Estimated by a model fitted to DFT

| Crystal | Symmetry | System | Functional | Remark | Result |
|---|---|---|---|---|---|
| SiC | P63mc | lutetium migration by the vacancy mechanism, 4H, on Si's site, paired with a vacancy of Si, charge +3 | ML-HSE06 | - | diffusion barrier 5.12 eV |
| bixbyite Y2O3 | - | As_Y with a neighbouring V_Y carrying total charge -1 | ML-estimated r2SCAN | - | kinetic barrier to long-range diffusion 2.85 eV |
| zircon, ZrSiO4 | - | Al on the Si sublattice in the first coordination shell of Cr at an interstitial site | estimated HSE06 | shallow levels aren't counted | location of ε(+2/+1) above the valence band edge 2.3 eV |
| m-HfO2 | - | S_O-Be_i complex | ML-estimated HSE06 | - | pair binding energy at total charge -2 0.67 eV |
| zinc-blende GaAs | - | F on the As sublattice next to the Si_As substitutional defect | ML-estimated HSE06 | - | reaction energy gain for F_As(0) + Si_As(-1) → F_As–Si_As(-1) 0.24 eV |
| InGaZnO4 | P2/m | Ti migration by the interstitial mechanism, ordered crystalline, charge +1 | estimated r2SCAN | - | migration energy 0.98 eV |
| zinc-blende SiGe | - | Ni interstitial beside As at a Si site, an ordered alloy | ML-estimated HSE06 | - | stabilization energy of the pair in As_Si(+1) + Ni_i(0) → As_Si–Ni_i(+1) 0.01 eV |
| tetragonal GeO2 | - | nearest-neighbor pair of a H atom at an interstitial site and a H interstitial | ML-HSE06 | - | binding energy with the Fermi level at mid-gap -0.22 eV |
| Si-I | - | nearest-neighbor pair of a Mn interstitial and a C_Si substitution | surrogate HSE06 | - | binding energy (positive if they attract) (C_Si(0) + Mn_i(0) → C_Si–Mn_i(0)) 0.19 eV |
| beta-Si3N4 | - | Hf on Si's site next to a vacancy of N | estimated HSE06 | shallow levels aren't counted | transition level below conduction band (-1/-2) 1.44 eV |
| WSe2 | P63/mmc | migration of interstitial Si, bulk 2H, charge -2 | ML-estimated r2SCAN | - | migration energy 1.27 eV |
| rutile SnO2 | - | Si atom occupying a Sn site beside Mg in place of one Sn atom | ML-predicted HSE06 | - | defect-pair binding energy for Mg_Sn(-1) + Si_Sn(0) → Mg_Sn–Si_Sn(-1) 0.71 eV |
| h-BN | P63/mmc | Mg_B-F_i complex | ML-estimated HSE06 | shallow levels aren't counted | ε(+1/0) − E_V 0.82 eV |
| hexagonal GaN | - | Cl_N-N_i pair | estimated HSE06 | - | pair binding energy at total charge +3 -2.45 eV |
| quartz (SiO2) | P3221 | H atom at an interstitial site beside an Y atom occupying a Si site | ML-predicted HSE06 | shallow levels aren't counted | depth of the +2/+1 level below the CBM 7.57 eV |
| anatase TiO2 | - | complex of interstitial hydrogen and a nitrogen interstitial | ML-predicted HSE06 | - | neutral complex dissociation energy 1.63 eV |